Tl₂Si₂O₅ (Ccc2, No. 37); ML-r²SCAN+U+rVV10; magnetic moment 0.000 μB/atom